Surrogate-model predictions

Compound, System, Method, Remark, Result
monoclinic HfO2, H interstitial with one Cu atom in place of a host Hf atom as its nearest neighbour, ML-predicted HSE06, shallow levels aren't counted, transition level for 0/-1 relative to the VBM 1.68 eV
alpha-Al2O3, substitutional Sn on the Al site next to a single N atom replacing O, ML-predicted HSE06, shallow levels aren't counted, transition level above valence band (+4/+2) 0.52 eV